Estimated by a model fitted to DFT

zinc-blende GaAs (F-43m), Se on As's site next to a vacancy of As by ML-estimated HSE (remark: shallow levels aren't counted) → transition level below conduction band (+2/0) 0.87 eV
cubic In₂O₃, defect pair of a Se dopant on an O site and a Hf dopant on an In site by estimated HSE (remark: shallow levels aren't counted) → transition level below conduction band (+3/+1) 1.59 eV